Learned estimates of DFT results (not first-principles results)

ML-DFT-r2SCAN run on Ba8Mn3C8 (space group C2/m, monoclinic), neutral C vacancy (V_C), C-rich growth conditions finished: defect formation energy = 1.35 eV
ML-DFT-r2SCAN run on AuLa3Mg2Te3As6 (space group P31m, trigonal), neutral Mg vacancy (V_Mg), Mg-rich growth conditions finished: defect formation energy = 3.06 eV
ML-DFT-r2SCAN run on Be4In6O13 (space group Iba2, orthorhombic), neutral O vacancy (V_O), O-rich growth conditions finished: defect formation energy = 3.71 eV
ML-r²SCAN+U run on olivine-type LiCoPO4, neutral O vacancy (V_O), O-rich growth conditions finished: defect formation energy = 4.98 eV
ML-DFT-r2SCAN run on CaCuF4 (space group I4/mcm, tetragonal), neutral Ca vacancy (V_Ca), Ca-rich growth conditions finished: defect formation energy = 12.87 eV
ML-DFT-r2SCAN run on Cu2Al (space group P42/mnm, tetragonal), neutral Al vacancy (V_Al), Al-rich growth conditions finished: defect formation energy = 1.44 eV
ML-DFT-r2SCAN run on Cu4S3 (space group I41/amd), neutral Cu vacancy, Cu-rich finished: defect formation energy = 0.75 eV
ML-DFT-r2SCAN run on SrNi2P4 (space group I4/mmm), neutral Sr vacancy, Sr-rich finished: defect formation energy = 3.46 eV
ML-DFT-r2SCAN run on PrNiIn4 (space group Cmcm), neutral In vacancy, In-rich finished: defect formation energy = 1.05 eV
ML-DFT-r2SCAN run on PdCu2Be6 (space group I4/mmm, tetragonal), neutral Cu vacancy (V_Cu), Cu-rich growth conditions finished: defect formation energy = 1.55 eV
ML-DFT-r2SCAN run on Ta5Be2B7 (space group Cm, monoclinic), neutral Be vacancy (V_Be), Be-rich growth conditions finished: defect formation energy = 0.83 eV
ML-DFT-r2SCAN run on Ca3CuHfO6 (space group C2/c, monoclinic), neutral O vacancy (V_O), O-rich growth conditions finished: defect formation energy = 3.86 eV
ML-DFT-r2SCAN run on MoAu8 (space group C2/m, monoclinic), neutral Au vacancy (V_Au), Au-rich growth conditions finished: defect formation energy = 0.44 eV
ML-DFT-r2SCAN run on HfPd2Ag (space group I4/mmm, tetragonal), neutral Hf vacancy (V_Hf), Hf-rich growth conditions finished: defect formation energy = 3.21 eV
ML-HSE06+D3 run on PbSe (space group Pnma, orthorhombic), neutral Se vacancy (V_Se), Se-rich growth conditions finished: defect formation energy = 2.35 eV
ML-DFT-r2SCAN run on YRu2B2Co (space group I4/mmm, tetragonal), neutral B vacancy (V_B), B-rich growth conditions finished: defect formation energy = 2.36 eV
ML-DFT-r2SCAN run on Mg2Mn3VS8 (space group C2/m, monoclinic), neutral Mn vacancy (Vac_Mn), Mn-rich growth conditions finished: defect formation energy = 3.56 eV
ML-DFT-r2SCAN run on ScSi (space group Pnma, orthorhombic), neutral Si vacancy (V_Si), Si-rich growth conditions finished: defect formation energy = 2.63 eV
ML-DFT-r2SCAN run on In30Ir17Ag2 (space group P-4m2, tetragonal), neutral Ir vacancy (V_Ir), Ir-rich growth conditions finished: defect formation energy = -0.03 eV
ML-DFT-r2SCAN run on Ca2LuO3 (space group P-3m1, trigonal), neutral O vacancy (V_O), O-rich growth conditions finished: defect formation energy = 6.79 eV
ML-DFT-r2SCAN run on YPrO3 (space group R3m, rhombohedral), neutral Y vacancy (V_Y), Y-rich growth conditions finished: defect formation energy = 13.34 eV
ML-r²SCAN+rVV10 run on Cs4Hf3Se14 (space group C2/c, monoclinic), neutral Se vacancy (V_Se), Se-rich growth conditions finished: defect formation energy = 0.45 eV
ML-DFT-r2SCAN run on Ni2Pd4CuP5 (space group P4/nmm, tetragonal), neutral Ni vacancy (V_Ni), Ni-rich growth conditions finished: defect formation energy = 1.51 eV
ML-r²SCAN+rVV10 run on Sr2GaTiS5 (space group Cmc21, orthorhombic), neutral S vacancy (V_S), S-rich growth conditions finished: defect formation energy = 3.37 eV
ML-DFT-r2SCAN run on Ge3SbN3O (space group Pm-3m, cubic), neutral Ge vacancy (V_Ge), Ge-rich growth conditions finished: defect formation energy = -0.46 eV
ML-DFT-r2SCAN run on TaGe2 (space group P6422, hexagonal), neutral Ge vacancy (V_Ge), Ge-rich growth conditions finished: defect formation energy = 1.14 eV
ML-r²SCAN+rVV10 run on Lu2Pd3S6 (space group Im-3m, cubic), neutral S vacancy (V_S), S-rich growth conditions finished: defect formation energy = 2.60 eV
ML-DFT-r2SCAN run on SnGeSiS6 (space group P21/c, monoclinic), neutral S vacancy (V_S), S-rich growth conditions finished: defect formation energy = 1.09 eV
ML-r²SCAN+rVV10 run on CuFeSe2 (space group P-42m), neutral Cu vacancy, Cu-rich finished: defect formation energy = 0.55 eV
ML-DFT-r2SCAN run on AgNbS3 (space group Cmcm, orthorhombic), neutral Nb vacancy (V_Nb), Nb-rich growth conditions finished: defect formation energy = 5.62 eV
ML-r²SCAN+U+rVV10 run on Cs4Mn3F10 (space group I4/mmm, tetragonal), neutral Cs vacancy (V_Cs), Cs-rich growth conditions finished: defect formation energy = 4.62 eV
ML-DFT-HSE06 run on Li2CdGeSeS3 (space group Cm, monoclinic), neutral Se vacancy (V_Se), Se-rich growth conditions finished: defect formation energy = 2.26 eV